{"compound": "TiTaCr", "space_group": "Imma, #74", "system": "Cr diffusing interstitially, path: the easiest", "method": "ML-r2SCAN on a learned potential's paths", "migration energy barrier [eV]": 0.32}
{"compound": "Co13Ge3", "space_group": "Pm-3m, #221", "system": "Co vacancy diffusion, path: the easiest", "method": "ML-r2SCAN on a learned potential's paths", "migration energy barrier [eV]": 0.85}
{"compound": "MnH10C8O12", "space_group": "P-1, #2", "system": "O vacancy diffusion, ion charge: 2, path: the easiest", "method": "ML-r2SCAN+U on a learned potential's paths", "migration energy barrier [eV]": 0.92}
{"compound": "Pa3Si", "space_group": "Pm-3m", "system": "Pa migration by the vacancy mechanism, path: the easiest", "method": "ML-r2SCAN on a learned potential's paths", "migration energy barrier [eV]": 0.80}
{"compound": "Ca2MnSbO6", "space_group": "P21/m", "system": "Ca migration by the vacancy mechanism, charge: 2, path: the easiest", "method": "ML-HSE06 on a learned potential's paths", "migration energy barrier [eV]": 2.41}
{"compound": "Ta4CoSi", "space_group": "Cmme, #67", "system": "Si vacancy diffusion, path: the easiest", "method": "ML-r2SCAN on a learned potential's paths", "migration energy barrier [eV]": 2.32}
{"compound": "Mn3In", "space_group": "Pmn21, #31", "system": "Mn vacancy diffusion, path: the easiest", "method": "ML-r2SCAN on a learned potential's paths", "migration energy barrier [eV]": 0.72}
{"compound": "Ca5(BO3)3F", "space_group": "Cm", "system": "Ca migration by the vacancy mechanism, charge: 2, path: the easiest", "method": "ML-HSE06 on a learned potential's paths", "migration energy barrier [eV]": 0.81}
{"compound": "Ba2RhH5", "space_group": "I4mm, #107", "system": "Ba diffusing interstitially, path: the easiest", "method": "ML-HSE06 on a learned potential's paths", "migration energy barrier [eV]": 0.76}
{"compound": "AlSi3", "space_group": "I-42d, #122", "system": "Si diffusing interstitially, path: the easiest", "method": "ML-r2SCAN on a learned potential's paths", "migration energy barrier [eV]": 0.36}
{"compound": "ZnTa2N4", "space_group": "Pnma", "system": "Zn migration by the vacancy mechanism, charge: 3, path: the easiest", "method": "ML-r2SCAN on a learned potential's paths", "migration energy barrier [eV]": 1.07}
{"compound": "Sr6TiO8", "space_group": "Fm-3m, #225", "system": "Sr diffusing interstitially, ion charge: 2, path: the easiest", "method": "ML-r2SCAN on a learned potential's paths", "migration energy barrier [eV]": 2.53}